Machine-learned estimates follow: all values approximate what the named method would give, and none is a calculation or measurement. Some random noise has been added.

Applied to the dopant-decorated vacancy Be2SbV in Ge (Fd-3m), ML-HSE06 gives the cluster binding energy (isolated neutral vacancy and dopants minus the neutral cluster) as about 2.8 eV.
At the ML-r2SCAN level, the segregation energy (best interface site versus semiconductor bulk, negative values favour pile-up) for S at a site normally held by Si placed at the TiPt3-on-Si(110) interface (remark: an idealized interface) is about -2.24 eV.
The interfacial work of separation (both surfaces relaxed, impurity retained by the one that binds it more strongly) obtained with ML-r2SCAN+rVV10 for the interface between Sb(0001) and W2B(101) (CuAl2 structure) containing 5.9 atoms/nm² of Si (remark: this method has passed no lab check, and failed one on pairs that react) is 0.8 J/m2.
Method: ML-HSE06; property: neutral complex binding energy; structure: Br occupying one As site with one Ta atom in an interstitial position as its nearest neighbour in GaAs (F-43m); value: 0.36 eV.
Within the ML-HSE06 approximation, the trapping energy (energy released when the neutral cluster binds one more neutral interstitial) for the Zn_i defect held at a dopant-vacancy complex of composition Se4V in Ge (Fd-3m) takes the value about 1.46 eV.
According to ML-r2SCAN+rVV10, the work of separation for Au(001) deposited over 1.3e15 O atoms per square centimetre on Li2SiO3(100) (lithium metasilicate structure) (remark: this method failed a lab check: a work of adhesion's change between two substrates) equals 0.40 J/m2.
For the complex formed when an interstitial Pd atom joins the Si4V cluster in Ge (remark: all defects neutral), ML-HSE06 gives the interstitial-to-cluster binding energy as about 3.90 eV.
In this work, the best-site segregation energy (interface minus semiconductor interior) for a single F interstitial at the junction of NbSi2 (CrSi2 type) and SiGe(001) (remark: an idealized interface) at the ML-r2SCAN level is -0.7 eV.
